Surrogate-model predictions

Task: estimate the estimated HSE06 result for Lu substituting for Ga immediately neighbouring Cu occupying one Ga site in β-Ga2O3 [C2/m].
Answer: pair binding energy at total charge -1 0.14 eV